GeTe(100) (Fm-3m)/BiGaO3(001) (Pcca) stack, fit 2 by ML-r²SCAN+rVV10 (remark: this method failed a lab check) => separation work 0.62 J m⁻²
Pm-3m FeCo(110) on Fm-3m Ag(111) by ML-r²SCAN+rVV10 (remark: this method failed a lab check) => separation work 2.89 J m⁻²
F-43m InSb(110) on Pnma Sr3SiO(100) by ML-r²SCAN+rVV10 (remark: this method failed a lab check) => separation work 1.24 J m⁻²
P4/mmm BaNb4O6(001) on P-3m1 Nd2O3(0001) by ML-r²SCAN+rVV10 (remark: this method failed a lab check) => separation work 1.11 J m⁻²
ScAl3(100) (Pm-3m)/W(100) (Im-3m) stack, fit 2 by ML-r²SCAN+rVV10 (remark: this method failed a lab check) => separation work 4.66 J m⁻²
P4/nmm Bi2OS2(001) on F-43m CdSe(110) by ML-r²SCAN+rVV10 (remark: this method failed a lab check) => separation work 0.34 J m⁻²
PdAs2(100) (Pa-3)/Cu2SnS3(010) (Cc) stack by ML-r²SCAN+rVV10 (remark: this method failed a lab check) => separation work 0.99 J m⁻²
LaCu2(10-10) (P6/mmm)/NaI(100) (Fm-3m) stack by ML-r²SCAN+rVV10 (remark: this method failed a lab check) => separation work 0.59 J m⁻²
F-43m GaP(110) on P21/c LaTaO4(100) by ML-r²SCAN+rVV10 (remark: this method failed a lab check) => separation work 0.95 J m⁻²
In2Se3(10-10) (P61)/BaTe(100) (Fm-3m) stack by ML-r²SCAN+rVV10 (remark: this method failed a lab check) => separation work 0.48 J m⁻²
Fdd2 TiP2S6(110) on R-3c TeO3(12-32) by ML-r²SCAN+rVV10 (remark: this method failed a lab check) => separation work 1.38 J m⁻²
P-1 Ca2V2O7(001) on P-3m1 Ho2O2Se(01-11) by ML-r²SCAN+rVV10 (remark: this method failed a lab check) => separation work 0.91 J m⁻²